Machine-learning estimates, not calculations

Task: estimate the ML-r²SCAN+rVV10 result for zinc tin antimonide (101) deposited on vanadium pentoxide (001).
Answer: interface separation energy 0.82 J/m^2

Task: estimate the ML-r²SCAN+rVV10 result for AuZn(111) deposited on lithium telluride (111) (remark: this method failed a lab check: work of separation).
Answer: interface separation energy 1.01 J/m^2

Task: estimate the ML-r²SCAN+rVV10 result for diyttrium carbide (10-14) deposited on platinum(111).
Answer: interface separation energy 4.02 J/m^2

Task: estimate the ML-r²SCAN+rVV10 result for hexagonal cobalt(0001) deposited on bismuth oxybromide (001) (remark: this method failed a lab check: work of separation).
Answer: interface separation energy 0.37 J/m^2

Task: estimate the ML-r²SCAN+rVV10 result for Ba2TiSi2O8(100) deposited on manganese titanate (0001).
Answer: interface separation energy 1.15 J/m^2

Task: estimate the ML-r²SCAN+rVV10 result for molybdenum(111) deposited on ruthenium diboride (100).
Answer: interface separation energy 4.56 J/m^2

Q: What does ML-r²SCAN+rVV10 give for P63/m Ti3Se4(10-10) on R-3m SrCN2(01-12) (remark: this method failed a lab check: work of separation)?
A: The interface separation energy is 1 J/m^2.

Q: What does ML-r²SCAN+rVV10 give for PtSn2(110) deposited on Sr3Ti2O7(001) (remark: this method failed a lab check: work of separation)?
A: The interface separation energy is 0.67 J/m^2.

Task: estimate the ML-r²SCAN+rVV10 result for FeCo(110) deposited on manganese(II) fluoride (100) (remark: this method failed a lab check: work of separation).
Answer: interface separation energy 0.96 J/m^2

Q: What does ML-r²SCAN+rVV10 give for rubidium selenide (110) deposited on barium orthovanadate (01-12)?
A: The interface separation energy is 0.78 J/m^2.

Q: What does ML-r²SCAN+rVV10 give for palladium monosilicide (011) deposited on VTc(111)?
A: The interface separation energy is 4.42 J/m^2.

Task: estimate the ML-r²SCAN+rVV10 result for P4/mmm FePt(001) on P63/mmc Be(0001).
Answer: interface separation energy 4.52 J/m^2